The (10-14) surface of Cs2RuTe3O12 (R-3m) was studied in ML-r2SCAN+rVV10, where its ionization energy equals 5.20 eV.